Machine-learning estimates, not calculations

SiC (P63mc), Ta_Si + V_Si complex carrying total charge -2, 4H
functional: surrogate r2SCAN
migration barrier: 3.39 eV